Surrogate-model predictions

Compound & Case & Theory & Remark & Result \\
\hline
monoclinic HfO2 & Na_Hf-Li_i complex & surrogate HSE06 & - & binding energy (attraction positive) for Na_Hf(-3) + Li_i(+1) → Na_Hf–Li_i(-2) 1.47 eV \\
4H-SiC & Au at a C site next to substitutional Sc on the Si sublattice & ML-estimated HSE06 & - & reaction energy gain for Au_C(+2) + Sc_Si(0) + h⁺ → Au_C–Sc_Si(+3) 1.61 eV \\
α-Al2O3 & La on Al's site next to interstitial Co & ML-HSE06 & shallow levels aren't counted & E(-1/-2) − E_VBM 8.09 eV \\